Estimated by a model fitted to DFT

At the ML-predicted r²SCAN+rVV10 level, a tetragonal Ba2Nb5O9(001)/monoclinic As2Se3(010) stack (remark: this method failed a lab check: work of separation) shows a work of separation of 0.9 J/m².